Rough figures, taken from calculations and perturbed at random.

The approximate r2SCAN data give the barrier to migration along the (0 0 1) plane for As migration by the interstitial mechanism in WS2 (P63/mmc, bulk 2H, charge -1) (remark: In r2SCAN a form with the displaced host atom further from the guest, or the host further rearranged, lies up to 0.3 eV below the lowest compact form) as about 1.10 eV.
Note on Zr interstitial migration in zinc-blende boron nitride (charge state +2): three-dimensional migration energy with approximate r2SCAN is about 3.5 eV.
For La-vacancy-assisted migration of La-site Ca in hexagonal lanthanum oxide (charge state -4) (remark: The guest and the vacancy have formal charges of one sign, so they may repel, and be kept together only by the definition), the barrier to migration along the (0 0 1) plane at the approximate r2SCAN level of theory is 1.4 eV.
The three-dimensional migration energy obtained with approximate r2SCAN for Al interstitial migration in zinc-blende cadmium telluride (charge state +1) is 0.33 eV.
In approximate HSE06, the barrier to migration along the (0 0 1) plane associated with O interstitial migration in 4H-silicon carbide (charge state 0) is about 2.98 eV.
With approximate HSE06, the barrier to migration along the (0 0 1) plane for Pt migration by the interstitial mechanism in GaN (P63mc, wurtzite, charge 0) is 1.5 eV.
Turning to Fe migration by the vacancy mechanism in In2O3 (Ia-3, bixbyite, on In's site, paired with a vacancy of In, charge -3, unpaired electrons: 5), the approximate HSE06 three-dimensional migration energy amounts to 1.96 eV.
For the three-dimensional migration energy for Al interstitial migration in bixbyite indium oxide (charge state +3), the approximate HSE06 value is 1.35 eV.
Approximate r2SCAN puts the three-dimensional migration energy for W-vacancy-assisted migration of W-site Al in bcc tungsten at about 2.26 eV.
